Estimated by a model fitted to DFT

Q: What does ML-predicted HSE06 give for a hydrogen–titanium defect pair (Hᵢ–Ti_Hf) in monoclinic hafnium dioxide in P2₁/c?
A: The binding energy of the complex for (Ti_Hf-Hᵢ)× formed from Ti_Hf′ + Hᵢ• (positive means attraction) is 0.57 eV.